compound & symmetry & case & method & remark & result \\
\hline
P63/mcm Hf5Si3(10-10) on Ia-3 Lu2O3(100) & - & - & ML-r2SCAN+rVV10 & this method failed a lab check & interfacial work of separation 2.42 J/m^2 \\
interface between YRh and InAs(110) & - & - & ML-DFT-r2SCAN & - & interface energy -0.42 J/m^2 \\
monoclinic ordered Ga0.75Al0.25N & Cm & aluminum–gallium anti-site defect pair, charge: 0 & ML-DFT-r2SCAN & - & site-exchange energy for two neighboring atoms -0.11 eV \\
tetragonal lanthanum ruthenium phosphide (LaRu2P2) & I4/mmm & (105) surface plane & ML-r2SCAN+rVV10 & - & vacuum work function 3.52 eV \\
amorphous SiO2/HfO2 with an oxide layer of 50% Sn and 50% V, at 10.9×10¹⁴ cations/cm² & - & - & ML-DFT-r2SCAN & a learned potential made the glass; this method failed a lab check; the HfO2 is largely crystalline & ΔVth -0.144 V \\
orthorhombic CuGa2Ge4NiY2 & Cmmm & - & ML-DFT-r2SCAN & - & plasma frequency 4.26 eV \\
tetragonal strontium vanadium chromium oxide (SrV6Cr3O22) & I4_1/a & vacancy-mediated Sr self-diffusion, ion charge: 2, path: the easiest & ML-r2SCAN on a learned potential's paths & - & diffusion barrier 2.83 eV \\
monolayer ZrSe3 on Bi(0001) & - & - & ML-r2SCAN+rVV10 & - & work of adhesion W_adh for rigid separation 0.49 J/m^2 \\
orthorhombic BNb3P & Cmcm & - & ML-r2SCAN, quasi-harmonic to first order & - & αV/3 at room temperature (r2SCAN) 6.5 ×10⁻⁶ K⁻¹ \\
CaLaAsSe & R3m & - & ML-r2SCAN+rVV10 & - & bulk elastic modulus 58 GPa \\
In2O3–ZnO–TiO2 glass (31.6 mol% In2O3, 36.8 mol% ZnO, 31.6 mol% TiO2) & - & - & ML-DFT-r2SCAN & a learned potential made the glass & static dielectric constant ε0 18.4 \\
hexagonal intermetallic Sc3Hf2Sn3 & P6_3/mcm & vacancy-mediated Sn self-diffusion, path: the easiest & ML-r2SCAN on a learned potential's paths & - & diffusion barrier 1.89 eV \\